Approximate values from a learned model for real and hypothetical materials:

We ran ML-r²SCAN on BaSrCa5Bi2SiO6 (space group Cm) (remark: without LO-TO splitting) and found that its highest phonon wavenumber at q = 0 (without LO–TO splitting) is 736 cm⁻¹.

We ran ML-r²SCAN+rVV10 on CuHg3AlO5 (space group R-3m) and found that its electron effective mass m* is 0.62 m_e.

When InPa3N6 (space group Cmc21) is calculated with ML-r²SCAN, the estimated bandgap energy is 1.87 eV.

We ran ML-r²SCAN on amorphous Si0.6Al0.21Ta0.19O1.28N0.473 (remark: a learned potential made the glass) and found that its E_form is -2.36 eV/atom.

When K6Sb2N7 (space group P1) is calculated with ML-r²SCAN, the ΔE_f is -0.26 eV/atom.

When a (010) slab of AgCdGeTe3 (space group Cc) is calculated with ML-r²SCAN, the valence band maximum below the vacuum level is 5.24 eV.

We ran ML-r²SCAN+rVV10 on amorphous B89N11 (mass density 1.759 g cm⁻³) (remark: a learned potential made the glass) and found that its E_form is 0.11 eV/atom.

When K2Zn2Ge7Pd2Au2 (space group R3m) is calculated with ML-r²SCAN, the room-temperature resistivity is 44.6 uOhm cm.

When Sc3GaBiO6 (space group Cmm2) is calculated with ML-PBEsol, the estimated bandgap energy is 0.00 eV.

We ran ML-r²SCAN+rVV10 on a Ru (0001)/La-terminated La2SiO5 (010) stack (remark: this method failed a lab check) and found that its work of separation W_sep is 1.18 J m-2.

We ran ML-HSE06 + SOC on the InxGa1−xAs (x = 0.5625)/Al0.1875Ga0.8125As0.8125Sb0.1875 heterojunction, (110) orientation, at the in-plane lattice constant of GaAs0.3125Sb0.6875 (remark: this method failed a lab check) and found that its VBO (In0.5625Ga0.4375As − Al0.1875Ga0.8125As0.8125Sb0.1875) is -0.17 eV.

We ran an ML model of the study of adsorption in HSE06+D4 (starting from r²SCAN+rVV10's structures) on a (0001) slab of CeNb3Rh6 (space group P6322) and found that its energy of adsorption of CO from the D4-corrected HSE06 hybrid functional is -2.41 eV.

When Pt9In2Ge (space group P4/mmm) is calculated with ML-r²SCAN, the ΔE_f is -0.38 eV/atom.

When BaSr11V24O72 (space group Pm) is calculated with ML-HSE06, the estimated bandgap energy is 4.39 eV.

When Sc3Pd7P4 (space group C2/m) is calculated with ML-r²SCAN, the bulk modulus K is 157 GPa.

When a (01-11) slab of Au10TiP3 (space group P-3m1) is calculated with ML-RPBE, the OH adsorption energy using the revised PBE functional of Hammer, Hansen and Nørskov is -0.49 eV.

When a neutral missing N atom in C6H4IN3 (space group P21/c) (N-rich) is calculated with ML-r²SCAN, the E_form is 0.95 eV.

We ran ML-BEEF-vdW, on RPBE's structures on a (001) slab of Mo3N4 (space group Pmma) and found that its BEEF-vdW oxygen adsorption energy E_ads is 0.00 eV.

We ran ML-r²SCAN+rVV10 on a single Sc ↔ Si site swap in Sc2Si4O11 (space group P-1) (charge: 0) and found that its formation energy of a close antisite pair is 2.70 eV.

We ran ML-r²SCAN+rVV10 with HSE06 band edges on a Sr (111)/quartz-type GeO2 (0001) stack and found that its E_c − E_F at the interface is 0.33 eV.

When CdLiRhF6 (space group P312) is calculated with ML-r²SCAN, the electron effective mass m* is 4.0 m_e.

We ran ML-r²SCAN+rVV10 on monolayer ZrNCl supported on ZrTe2 and found that its work of adhesion W_adh for rigid separation is 0.21 J m-2.

When Ba3Te3Mo4O24 (space group P-1) is calculated with ML-G0W0 with spin-orbit coupling, the estimated bandgap energy is 4.80 eV.

We ran ML-r²SCAN on Ni2RuB2 (space group P4/mnc) and found that its ΔE_f is -0.23 eV/atom.

We ran ML-r²SCAN+rVV10 on C10H13Cl3CoN4 (space group P-1) and found that its estimated bandgap energy is 1.79 eV.

We ran ML-r²SCAN+rVV10 on monolayer SnSe2 supported on TaC (100) and found that its work of adhesion W_adh for rigid separation is 1.24 J m-2.

We ran ML-HSE06 on Al on Be's site in Zn3BeSe4 (space group P-43m) (remark: further charges may be stable) and found that its (+/0) charge transition level above the VBM is 2.98 eV.

When Y5Al2Se2 (space group Cmce) is calculated with ML-r²SCAN, the shear modulus is 33.0 GPa.

When amorphous Sb33Ti67 is calculated with ML-r²SCAN+rVV10 (remark: a learned potential made the glass), the gravimetric density is 5.54 g cm⁻³.

When GaN with a Zr0.9La0.1O1.42N0.35 overlayer is calculated with ML-r²SCAN with hybrid band edges (remark: a learned potential made the glass; this method failed a lab check), the CBO (Zr0.9La0.1O1.42N0.35 relative to GaN) is 0.95 eV.

We ran ML-r²SCAN on CsTaSe2 (space group P63/mmc) and found that its r2SCAN-calculated ε_inf is 10.9.

We ran ML-r²SCAN on Ba3RaCu6O10 (space group Cmmm) (at 300 K) and found that its k_L (no isotope scattering) is 3.4 W/m·K.